1. HfTiS6 (Pm), at 300 K: ML-r²SCAN+rVV10 κL,c 1.44 W/mK
2. Ba₂ZnSbP (P2₁/m, monoclinic), at 300 K: ML-r²SCAN+rVV10 κL,c 1.27 W/mK
3. Cs2Rb2TePt2SO12 (P-1), at 300 K: ML-r2SCAN κL,c 2.37 W/mK
4. Zn3Ga2S6 (R3), at 300 K: ML-r2SCAN κL,c 11.6 W/mK
5. fergusonite ErNbO₄, at 300 K: ML-r²SCAN+U κL,c 5.7 W/mK
6. Cd₃Ga₂Se₆ (R3, rhombohedral), at 300 K: ML-r2SCAN κL,c 2.58 W/mK
7. SnP₂Se₄S₂ (Fdd2, orthorhombic), at 300 K: ML-r2SCAN κL,c 0.88 W/mK
8. RbMgCuSe₂ (Cmme, orthorhombic), at 300 K: ML-r²SCAN+rVV10 κL,c 0.79 W/mK
9. AsP₃ (Cm, monoclinic), at 300 K: ML-r²SCAN+rVV10 κL,c 8.4 W/mK
10. beta-ZrNCl, at 300 K: ML-r²SCAN+rVV10 κL,c 1.70 W/mK
11. wurtzite-stannite Cu₂ZnSiSe₄, at 300 K: ML-r2SCAN κL,c 5.2 W/mK
12. Cu₄Sr(BO₃)₂ (Pnnm, orthorhombic), at 300 K: ML-r2SCAN κL,c 1.16 W/mK
13. YInN₂ (Pna2₁, orthorhombic), at 300 K: ML-r²SCAN+rVV10 κL,c 25.0 W/mK
14. RaB5O7F3 (Cmc21), at 300 K: ML-r2SCAN κL,c 1.17 W/mK
15. Cs₄Na₂CuSi₂O₈ (P4₂/mnm, tetragonal), at 300 K: ML-r2SCAN κL,c 1.22 W/mK
16. BeCdGe2As4 (I-4), at 300 K: ML-r²SCAN+rVV10 κL,c 12.3 W/mK
17. RbAl3O5 (Pcca), at 300 K: ML-r2SCAN κL,c 1.83 W/mK
18. NaLa(SO₄)₂ (P1̄, triclinic), at 300 K: ML-r2SCAN κL,c 1.17 W/mK
19. Sn₂TiO₄ (P4₃22, tetragonal), at 300 K: ML-r²SCAN+U κL,c 2.07 W/mK
20. CoAsO3 (C2/m), at 300 K: ML-r2SCAN κL,c 4.9 W/mK
21. RbPO₃ (Pbcm, orthorhombic), at 300 K: ML-r2SCAN κL,c 1.23 W/mK
22. Pb₂HfGeO₆ (R3m, rhombohedral), at 300 K: ML-r2SCAN κL,c 1.84 W/mK
23. Pb₂IClF₂ (P4mm, tetragonal), at 300 K: ML-r2SCAN κL,c 0.61 W/mK
24. Cs₂KPO₄ (Cm, monoclinic), at 300 K: ML-r2SCAN κL,c 0.66 W/mK